HfSn₆S₈ [No. 225]; ML-r²SCAN+rVV10; CBM effective mass 0.33 m0